Values estimated by a neural network for known or invented materials:

Calculations on F replacing S in In₂ZnSeS₃ (P1) with ML-DFT-HSE06 (remark: further charges may be stable) yield a (+/0) defect level above the top of the valence band of 1.88 eV.

With ML-DFT-r2SCAN, we obtain for amorphous Si72Ta18Al10 oxynitride with 42% N (remark: a learned potential made the glass) a static dielectric constant of 8.3.

With ML-r²SCAN+U, we obtain for K4YNp3O12 (C2/m) (at 300 K) an isotopically pure lattice thermal conductivity of 3.08 W/mK.

With ML-DFT-HSE06, we obtain for AgYCa₂S₄ (P2/m) an estimated electronic band gap of 2.20 eV.